Approximate values from a learned model for known or invented materials.

When the (112) surface of NdCu2Ga2 [I4/mmm, #139] is calculated with ML-r2SCAN meta-GGA, the OH adsorption energy (r2SCAN) is -1.25 eV.